Values estimated by a neural network for real and hypothetical materials (not calculations):

When Y4Mg6AlIr2Au3 (R-3m) is calculated with ML-DFT (r2SCAN), the maximum ρλ over the transport axes is 22 ×10⁻¹⁶ Ω m².

When MgRuAs2 (I4/mmm) is calculated with ML-DFT (r2SCAN), the maximum ρλ over the transport axes is 64 ×10⁻¹⁶ Ω m².

When Zn7Ge7PdPt4Au25 (P41) is calculated with ML-DFT (r2SCAN), the maximum ρλ over the transport axes is 25 ×10⁻¹⁶ Ω m².

When Hf6Ta9Cr3Te2Pt4 (P1) is calculated with ML-DFT (r2SCAN), the maximum ρλ over the transport axes is 68 ×10⁻¹⁶ Ω m².

We ran ML-DFT (r2SCAN) on Ta3Re2Au2 (I4/mmm) and found that its maximum ρλ over the transport axes is 43 ×10⁻¹⁶ Ω m².

When Y2ZnPtSi4 (P63mc) is calculated with ML-DFT (r2SCAN), the maximum ρλ over the transport axes is 45 ×10⁻¹⁶ Ω m².

We ran ML-DFT (r2SCAN) on Cr4AsC2S (P-6m2) and found that its maximum ρλ over the transport axes is 67 ×10⁻¹⁶ Ω m².

When Y2AlGe3 (Pnma) is calculated with ML-DFT (r2SCAN), the maximum ρλ over the transport axes is 56 ×10⁻¹⁶ Ω m².

We ran ML-r²SCAN+rVV10 on In8PtGe3S4 (Pmm2) and found that its maximum ρλ over the transport axes is 251 ×10⁻¹⁶ Ω m².

We ran ML-DFT (r2SCAN) on Ga5VPt2 (P-4m2) and found that its maximum ρλ over the transport axes is 46 ×10⁻¹⁶ Ω m².

When Ti5MoPd4 (P4/mmm) is calculated with ML-DFT (r2SCAN), the maximum ρλ over the transport axes is 23 ×10⁻¹⁶ Ω m².

When MnAg2Cl4F2 (Pmc21) is calculated with ML-r²SCAN+U+rVV10, the maximum ρλ over the transport axes is 200 ×10⁻¹⁶ Ω m².

When Ta2Co3Zn (P-3m1) is calculated with ML-DFT (r2SCAN), the maximum ρλ over the transport axes is 30 ×10⁻¹⁶ Ω m².

We ran ML-DFT (r2SCAN) on Cr4Ni8Rh (C2/m) and found that its maximum ρλ over the transport axes is 21 ×10⁻¹⁶ Ω m².

When Sc3CoSi3 (C2/m) is calculated with ML-DFT (r2SCAN), the maximum ρλ over the transport axes is 48 ×10⁻¹⁶ Ω m².

When Hf3Zn3C (R3m) is calculated with ML-DFT (r2SCAN), the maximum ρλ over the transport axes is 43 ×10⁻¹⁶ Ω m².

When Hf5Ir4Zn (P4/mmm) is calculated with ML-DFT (r2SCAN), the maximum ρλ over the transport axes is 37 ×10⁻¹⁶ Ω m².

When VMo2B4 (Immm) is calculated with ML-DFT (r2SCAN), the maximum ρλ over the transport axes is 12 ×10⁻¹⁶ Ω m².

We ran ML-DFT (r2SCAN) on Hf4TiCu7Ag2Au6 (C2/m) and found that its maximum ρλ over the transport axes is 34 ×10⁻¹⁶ Ω m².

We ran ML-DFT (r2SCAN) on BaYCu4 (Imm2) and found that its maximum ρλ over the transport axes is 23 ×10⁻¹⁶ Ω m².

We ran ML-r²SCAN+rVV10 on La2Y2CPd2 (I4/mmm) and found that its maximum ρλ over the transport axes is 25 ×10⁻¹⁶ Ω m².

We ran ML-DFT (r2SCAN) on La3Mn2C6 (P63/m) and found that its maximum ρλ over the transport axes is 67 ×10⁻¹⁶ Ω m².

We ran ML-DFT (r2SCAN) on Ce2Cr2C3 (C2/m) and found that its maximum ρλ over the transport axes is 47 ×10⁻¹⁶ Ω m².

When BaSnBi (Immm) is calculated with ML-r²SCAN+rVV10, the maximum ρλ over the transport axes is 39 ×10⁻¹⁶ Ω m².

When YInNiAgPt (P-3m1) is calculated with ML-DFT (r2SCAN), the maximum ρλ over the transport axes is 16 ×10⁻¹⁶ Ω m².

When Sr6MgAu5 (Cmmm) is calculated with ML-DFT (r2SCAN), the maximum ρλ over the transport axes is 16 ×10⁻¹⁶ Ω m².

We ran ML-DFT (r2SCAN) on Mg2Sc4As3O2 (I4/mmm) and found that its maximum ρλ over the transport axes is 183 ×10⁻¹⁶ Ω m².

When Cu5Zn4In (P4/mmm) is calculated with ML-DFT (r2SCAN), the maximum ρλ over the transport axes is 11 ×10⁻¹⁶ Ω m².

We ran ML-DFT (r2SCAN) on TbPt4P2 (P42/mnm) and found that its maximum ρλ over the transport axes is 22 ×10⁻¹⁶ Ω m².

We ran ML-DFT (r2SCAN) on V6TaSn (Amm2) and found that its maximum ρλ over the transport axes is 20 ×10⁻¹⁶ Ω m².

When YPt2RhSi (P41) is calculated with ML-DFT (r2SCAN), the maximum ρλ over the transport axes is 28 ×10⁻¹⁶ Ω m².

We ran ML-DFT (r2SCAN) on La2Cu2Au (C2/m) and found that its maximum ρλ over the transport axes is 24 ×10⁻¹⁶ Ω m².